Estimates for ideal, clean interfaces

Within surrogate r²SCAN+rVV10, Co(0001)/SnO2-ended cubic perovskite-type BaSnO₃(001) (remark: this method failed a lab check: a work of adhesion's change between two substrates) is found to have a work of separation of 1.96 J/m². Within surrogate r²SCAN+rVV10, Fd-3m LaRh2(110) on P6/mmm LaCu2(10-11) is found to have a work of separation of 2.8 J/m². hexagonal LaCu₂(101̄1) on top of tetragonal AgGaSe₂(110) was studied in surrogate r²SCAN+rVV10 (remark: this method failed a lab check: work of separation), where its work of separation equals 1.82 J/m². cubic Cu₂O(110) on top of orthorhombic GeS(001) was studied in surrogate r²SCAN+rVV10, where its work of separation equals 1.08 J/m². cubic MgAg(110) on top of cubic NiSi₂(110) was studied in surrogate r²SCAN+rVV10, where its work of separation equals 1.87 J/m². tetragonal TaRu(101) on top of tetragonal SnO₂(100) was studied in surrogate r²SCAN+rVV10 (remark: this method failed a lab check: work of separation), where its work of separation equals 3.39 J/m². C2/c Cu6Sn5(100) on Fm-3m Pt(100) was studied in surrogate r²SCAN+rVV10, where its work of separation equals 3.64 J/m². Within surrogate r²SCAN+rVV10, hexagonal ZrTe(101̄0) on top of orthorhombic BaCu₂S₂(001) (remark: this method failed a lab check: work of separation) is found to have a work of separation of 0.6 J/m².